Ti₂GeO₆ (010) surface (Pbcn), from the bulk band edges by ML-DFT-HSE06 => ionization energy 8.91 eV
PtSi(011) (Pnma) grown on Nb₃Te₄(101̄0) (P6₃/m) by ML-r²SCAN+rVV10 (remark: this method failed a lab check) => work of separation 1.59 J/m²
TiAl(101) on BaO-ended BaTiO3(001) (cubic perovskite structure) by ML-r²SCAN+rVV10 (remark: this method failed a lab check) => work of separation 0.96 J/m²
single-layer MoSSe (Se side down) on a Mo(111) electrode by ML-r²SCAN+rVV10 with HSE06 band edges (remark: this method failed a lab check) => electron barrier 0.78 eV
bilayer Sb₂AsS₂ by ML-r²SCAN+rVV10 (remark: this method failed a lab check) => work of separation 0.388 J/m²
C₆H₈Cl₃NO (Fmm2) by ML-r²SCAN+rVV10 => formation energy -0.29 eV/atom
Rb₂(N₃)I (P4/mbm) by ML-DFT-HSE06 => estimated band gap 5.20 eV
Lu₃GaMo₄O₁₂ (P2₁), H interstitial (Hᵢ), at the defect's most favorable μ limit by ML-r²SCAN with HSE06 band edges (remark: further charges may be stable) => formation energy with Fermi level in mid gap 1.43 eV
Fe3PtN (Pmma), (001) surface by ML-DFT-r2SCAN => adsorption energy of F by r2SCAN -0.81 eV
interface of LaScO₃ with YIn₀.₇₅Sc₀.₂₅O₃, strained to BaTiO₃ (001) by an ML model of a dielectric-dependent hybrid + SOC (remark: this method failed a lab check) => electron barrier from the first layer into the second -0.75 eV
In0.375Ga0.625As/AlAs0.6875P0.3125 on GaP(001) by ML-HSE06 + SOC (remark: this method failed a lab check) => hole barrier from the first layer into the second 0.94 eV
BaK7 (P-6m2) by ML-DFT-r2SCAN => plasma frequency 2.78 eV
amorphous Zr48Ta31Si21 oxide by ML-r²SCAN with HSE06's shift (remark: a learned potential made the glass; this method failed a lab check) => estimated Tauc gap 5.00 eV
ZnAl2F8 (P4/mcc) by ML-DFT-r2SCAN => hole mass 4.0 m_e
Sc₅Zr₄In₁₀ (010) surface (C2/m) by ML-DFT-r2SCAN => adsorption energy of OOH by r2SCAN 1.55 eV
ScSe5 (P63mc) by ML-r²SCAN+rVV10 => bulk modulus 26.5 GPa